Surrogate-model predictions

Calculations on γ-Ni(111) grown on orthorhombic Ni3B(001) with ML-predicted r²SCAN+rVV10 yield a work of separation of 4.69 J/m².

With ML-predicted r²SCAN+rVV10, we obtain for cubic TbHg(110) grown on tetragonal AgInSe2(101) (remark: this method failed a lab check: work of separation) a work of separation of 1.78 J/m².

With ML-predicted r²SCAN+rVV10, we obtain for rutile-type IrO2(100) grown on rhombohedral NaHoS2(10-14) (remark: this method failed a lab check: work of separation) a work of separation of 1.21 J/m².

Calculations on tetragonal Si3Ge(110) [diamond structure (100)] grown on tetragonal LiOH(001) with ML-predicted r²SCAN+rVV10 yield a work of separation of 0.2 J/m².

With ML-predicted r²SCAN+rVV10, we obtain for the Al-terminated Nb2AlC(0001) (211 MAX structure)–Co(0001) interface (remark: this method has passed no lab check, and failed one on pairs that react) a work of separation of 3.96 J/m².

With ML-predicted r²SCAN+rVV10, we obtain for orthorhombic NdBO3(101) grown on polar orthorhombic ZrO2(100) a work of separation of 1.65 J/m².

Calculations on I-43d Y2C3(110) on Pm-3m YB6(110) with ML-predicted r²SCAN+rVV10 yield a work of separation of 2.86 J/m².

With ML-predicted r²SCAN+rVV10, we obtain for orthorhombic perovskite SrNbO3(010) grown on tetragonal CdGeAs2(100) (remark: this method failed a lab check: work of separation) a work of separation of 1.55 J/m².

With ML-predicted r²SCAN+rVV10, we obtain for tetragonal ZnGeAs2(100) grown on cubic AgCl(110) a work of separation of 0.76 J/m².

With ML-predicted r²SCAN+rVV10, we obtain for Fm-3m NdSb(100) on I4/mmm In(001) a work of separation of 1.03 J/m².

Calculations on tetragonal MoO2(001) grown on hexagonal CdS(11-20) with ML-predicted r²SCAN+rVV10 (remark: this method failed a lab check: work of separation) yield a work of separation of 1 J/m².

With ML-predicted r²SCAN+rVV10, we obtain for Fd-3m YNi2(111) on Cmcm BaPd(010) a work of separation of 1.72 J/m².

With ML-predicted r²SCAN+rVV10, we obtain for the Mo2N(001) (anti-anatase structure)–Rh(001) interface (remark: this method has passed no lab check, and failed one on pairs that react) a work of separation of 4.34 J/m².

Calculations on B2 PrCd(100) grown on rhombohedral YOF(0001) with ML-predicted r²SCAN+rVV10 (remark: this method failed a lab check: work of separation) yield a work of separation of 0.58 J/m².

With ML-predicted r²SCAN+rVV10, we obtain for NaCl-type PaN(100) grown on trigonal Ti3O(10-10) a work of separation of 3.77 J/m².

Calculations on tetragonal MgH2(110) grown on proustite Ag3AsS3(11-20) with ML-predicted r²SCAN+rVV10 yield a work of separation of 0.96 J/m².

With ML-predicted r²SCAN+rVV10, we obtain for cubic VN(100) grown on rhombohedral Ba2PCl(10-14) (remark: this method failed a lab check: work of separation) a work of separation of 0.76 J/m².

Calculations on cubic LaMg(110) grown on orthorhombic Ag2SO4(011) with ML-predicted r²SCAN+rVV10 (remark: this method failed a lab check: work of separation) yield a work of separation of 2.71 J/m².

With ML-predicted r²SCAN+rVV10, we obtain for γ-Ni(100) grown on hexagonal Re(0001) a work of separation of 5.55 J/m².

With ML-predicted r²SCAN+rVV10, we obtain for cubic TiC(100) grown on tetragonal MnGa(001) a work of separation of 3.14 J/m².

Calculations on tetragonal TaO2(110) grown on tetragonal NbPd3(101) with ML-predicted r²SCAN+rVV10 yield a work of separation of 2.98 J/m².

With ML-predicted r²SCAN+rVV10, we obtain for the KTaO3(110) (cubic perovskite structure)–Mo(110) interface (remark: this method failed a lab check: a work of adhesion's change between two substrates) a work of separation of 1.59 J/m².

With ML-predicted r²SCAN+rVV10, we obtain for cubic CdTe(111)A grown on high-temperature hexagonal BaAl2O4(0001) a work of separation of 0.76 J/m².

With ML-predicted r²SCAN+rVV10, we obtain for monoclinic Ag2SiS3(10-1) grown on orthorhombic InBr(110) a work of separation of 0.34 J/m².

With ML-predicted r²SCAN+rVV10, we obtain for tetragonal Ba3In2O6(001) grown on cubic TiCoSb(100) a work of separation of 1.38 J/m².

With ML-predicted r²SCAN+rVV10, we obtain for cubic NbO(100) grown on hexagonal K3As(0001) (remark: this method failed a lab check: work of separation) a work of separation of 0.93 J/m².

With ML-predicted r²SCAN+rVV10, we obtain for cubic YPd3(100) grown on tetragonal Ba2ZnN2(101) (remark: this method failed a lab check: work of separation) a work of separation of 0.94 J/m².

With ML-predicted r²SCAN+rVV10, we obtain for P63/mcm Y5Ge3(0001) on F-43m CdS(111)B (remark: this method failed a lab check: work of separation) a work of separation of 2.28 J/m².

With ML-predicted r²SCAN+rVV10, we obtain for Im-3m V(110) on I4/mcm Co2B(211) a work of separation of 5.91 J/m².

With ML-predicted r²SCAN+rVV10, we obtain for body-centered cubic W(110) grown on MgCu2-type HfMo2(100) a work of separation of 5.37 J/m².

Calculations on B2 LiTl(110) grown on cubic GaAs(100) with ML-predicted r²SCAN+rVV10 (remark: this method failed a lab check: work of separation) yield a work of separation of 1.04 J/m².

Calculations on trigonal SiO2(10-11) grown on cubic OsSi(100) with ML-predicted r²SCAN+rVV10 yield a work of separation of 2.3 J/m².